Properties predicted by machine learning for known or invented materials

ML-r2SCAN run on Pd26Sn18Ni3Zn9Ca12 (P4/mmm) finished: Im ε_inter at ħω = 5 eV = 5.93
ML-r2SCAN run on In21Th8Y7 (R-3m) finished: Im ε_inter at ħω = 5 eV = 7.41
ML-r2SCAN run on Fe3Mo5 (P2/m) finished: Im ε_inter at ħω = 5 eV = 14.2
ML-r2SCAN run on Ru2FeGaLa5N3 (C222) finished: Im ε_inter at ħω = 5 eV = 6.72
ML-r2SCAN run on BaLaNiAs2Pd (P-31c) finished: Im ε_inter at ħω = 5 eV = 7.10
ML-r2SCAN run on ThNb2In2Co2Cu3 (P4mm) finished: Im ε_inter at ħω = 5 eV = 9.8
ML-r2SCAN run on ScIr2B2C (I4/mmm) finished: Im ε_inter at ħω = 5 eV = 7.77
ML-r2SCAN run on Al2Ga7Zn2 (C2/c) finished: Im ε_inter at ħω = 5 eV = 2.18
ML-r2SCAN run on CuIrNiSr (R3m) finished: Im ε_inter at ħω = 5 eV = 4.68
ML-r2SCAN run on Cu4SrAs3 (P4/mmm) finished: Im ε_inter at ħω = 5 eV = 8.06
ML-r2SCAN run on Ru8YLa3 (R3m) finished: Im ε_inter at ħω = 5 eV = 9.3
ML-r2SCAN run on La2ScRh3Si4 (P-4m2) finished: Im ε_inter at ħω = 5 eV = 8.11
ML-r2SCAN run on ordered Sr0.5Ca0.5Ir (Amm2) finished: Im ε_inter at ħω = 5 eV = 6.34
ML-r2SCAN run on Ir4SrSi2 (P42/mnm) finished: Im ε_inter at ħω = 5 eV = 7.38
ML-r2SCAN run on TiNiAs (P-43m) finished: Im ε_inter at ħω = 5 eV = 9.6
ML-r2SCAN run on Mn5Al2Si3 (Cmmm) finished: Im ε_inter at ħω = 5 eV = 11.9